Read every value below as a machine-learned estimate of what the stated method would give, not as a calculation or measurement. Some random noise has been added.

With exchange and correlation described by ML-estimated DFT-r2SCAN, the bulk-to-interface segregation energy for nitrogen on a host lattice site located at the Si(100)/TaRh3 boundary (remark: an idealized interface) is -3.0 eV.
With the ML-estimated DFT-r2SCAN functional, the minimum segregation energy (interface minus semiconductor interior, at the most favourable site) for the C_Ge substitutional defect placed at the ScPd3-on-Ge(111) interface (remark: an idealized interface) works out to -0.3 eV.
Q: What is the ML-estimated DFT-r2SCAN segregation energy (energy change on moving the dopant from inside the semiconductor to its most stable interface site) for iron at an interstitial site at the junction of EuSi2 and Si(110) (remark: an idealized interface)? A: -3.0 eV.
The value we adopt for the ML-estimated DFT-r2SCAN interfacial segregation energy of an extra fluorine atom between lattice sites at the interface between BaGe and Si(111) (remark: an idealized interface) is -3.79 eV.
The ML-estimated DFT-r2SCAN functional places the segregation energy (energy change on moving the dopant from inside the semiconductor to its most stable interface site) for a single fluorine interstitial at the CoSi2 (fluorite type)/Ge(100) interface (remark: an idealized interface) at -2.06 eV.
Within the ML-estimated DFT-r2SCAN approximation, the segregation energy (minimum dopant energy over interface sites minus its energy within the semiconductor) for a substitutional magnesium atom at the interface between IrSi and Si(110) (remark: an idealized interface) takes the value about -3.3 eV.
Turning to an extra titanium atom between lattice sites at the SiGe(100) face beneath a layer of a-Hf0.7Al0.3O1.59N0.18 (remark: an idealized interface; a learned potential made the glass), the ML-estimated DFT-r2SCAN segregation energy amounts to about -0.70 eV.
ML-estimated DFT-r2SCAN puts the segregation energy (minimum dopant energy over interface sites minus its energy within the semiconductor) for a single lithium interstitial located at the Si(111)/VN (rock salt) boundary (remark: an idealized interface) at -0.85 eV.
In the case of tin at a site normally held by Si at the interface of SiGe(100) with an overlayer of Tm (hcp) (remark: an idealized interface), the segregation energy per dopant atom from ML-estimated DFT-r2SCAN is about -0.18 eV.
